Output of a DFT surrogate for materials that may not exist (not first-principles results):

According to ML-r2SCAN+rVV10, a TiC(100) contact to WSi₂N₄ monolayer has an unrelaxed W_sep of 0.40 J/m^2.
According to ML-r2SCAN+rVV10 with HSE06 band edges, Pm-3m ZrRh3(111) on I4/mmm Na3PaF8(001) (remark: this method failed a lab check) has a Schottky barrier Φ_n of 0.79 eV.